Machine-learned estimates follow: all values approximate what the named method would give, and none is a calculation or measurement. Some random noise has been added.

The ML-predicted hybrid DFT (HSE06) result for the complex binding energy (> 0 is attractive) for neutral pair from neutral constituents of the carbon-gold pair (C_O–Au_i) in monoclinic zirconium dioxide (P21/c) is 2.0 eV.
Modelling a single carbon interstitial sitting between the PtGe2 film and the Si(110) surface (remark: an idealized interface) with ML-predicted DFT (r2SCAN), one finds that the minimum segregation energy (interface minus semiconductor interior, at the most favourable site) is -2.1 eV.
For the interfacial work of separation of the Cu(111)/N-ended tungsten carbide-structured TaN(0001) interface after the addition of 5.8 atoms/nm² of chlorine (remark: not checked against measurements), ML-predicted DFT (r2SCAN) yields 0.1 J m⁻².
With exchange and correlation described by ML-predicted hybrid DFT (HSE06), the pair binding energy for neutral defects (energy released on pairing) for the lithium-copper pair (Li_Si–Cu_i) in diamond cubic Si (Fd-3m) is about 3.46 eV.
In ML-predicted hybrid DFT (HSE06), the Eb (neutral pair from neutral constituents, energy cost of separating the pair) associated with the vacancy-S pair (V_O–S_O) in rock-salt MgO is about 0.00 eV.
If ML-predicted r2SCAN+rVV10 is used for the interface between CuAu(101) and Ta2C(01-11) containing 13.4 atoms/nm² of chlorine (remark: this method has passed no lab check, and failed one on pairs that react), the resulting film-substrate work of separation (including relaxation, with the impurity remaining on the surface where it is more stable) is 1.7 J m⁻².
Note that the ML-predicted hybrid DFT (HSE06) E_b (positive means attraction) for neutral defects for the Cl-Cu pair (Cl_i–Cu_Ge) in diamond-cubic Ge is 1.1 eV.
